Predictions of a model fitted to DFT for real and hypothetical materials (not simulated directly)

Calculations on Bi₂O₃–Ta₂O₅–Lu₂O₃ glass (61 mol% Bi₂O₃, 20 mol% Ta₂O₅, 19 mol% Lu₂O₃) with ML-r2SCAN+rVV10 (remark: a learned potential made the glass) yield a ΔE_form of -2.20 eV/atom. Calculations on amorphous Ge29Se61S10 with ML-r2SCAN+rVV10 (remark: a learned potential made the glass) yield a ΔE_form of -0.18 eV/atom. Calculations on SnO₂-P₂O₅-In₂O₃-ZrO₂ glass (molar ratio 86.5:4.3:3.8:5.4) with ML-r2SCAN+rVV10 (remark: a learned potential made the glass) yield a ΔE_form of -1.88 eV/atom. With ML-r2SCAN+rVV10, we obtain for ZnO–SnO₂–Al₂O₃ glass (69.5 mol% ZnO, 25.3 mol% SnO₂, 5.3 mol% Al₂O₃) (remark: a learned potential made the glass) a ΔE_form of -1.80 eV/atom.